Q: What does ML-r2SCAN+rVV10 give for a (121)-oriented surface of C$_{10}$H$_{12}$Cl$_{10}$S$_8$ (space group P-1)?
A: The surface formation energy is 0.1 J/m².

Q: What does ML-r²SCAN give for Cs4BaCdAsP(10-14) (space group R3m, rhombohedral)?
A: The surface formation energy is 0.2 J/m².

Q: What does ML-r2SCAN+rVV10 give for a (11-20)-oriented surface of Ca$_3$Y$_2$Sb$_4$ (space group R3)?
A: The surface formation energy is 0.9 J/m².

Task: estimate the ML-r²SCAN result for a (011)-oriented surface of BaReS$_3$ (space group Pnnm).
Answer: surface formation energy 0.4 J/m²

Task: estimate the ML-GGA-PBEsol result for a (10-11)-oriented surface of InHo$_3$N$_2$ (space group P6$_3$/mmc).
Answer: surface formation energy 1.4 J/m²

Task: estimate the ML-r²SCAN result for a (0001)-oriented surface of Ti$_2$TaC$_2$Pb (space group P6$_3$/mmc).
Answer: surface formation energy 0.9 J/m²

Task: estimate the ML-r²SCAN result for the (111) surface of Ta63VN64 (space group Fm-3m).
Answer: surface formation energy 1.9 J/m²

Task: estimate the ML-r²SCAN result for a (10-1)-oriented surface of In$_4$Ge (space group C2/m).
Answer: surface formation energy 0.3 J/m²

Q: What does ML-r²SCAN give for a (010)-oriented surface of Ba$_3$GaN$_3$ (space group Cmcm)?
A: The surface formation energy is 0.4 J/m².

Q: What does ML-r²SCAN give for a (11-20)-oriented surface of Ti$_3$MnGa$_2$C$_2$ (space group R3m)?
A: The surface formation energy is 2.2 J/m².

Task: estimate the ML-r2SCAN+rVV10 result for a (131)-oriented surface of RuIrO$_5$ (space group Cmc2$_1$).
Answer: surface formation energy 1.3 J/m²

Task: estimate the ML-r²SCAN result for a (22-1)-oriented surface of YMgAlSiO$_6$ (space group P2$_1$/c).
Answer: surface formation energy 1.4 J/m²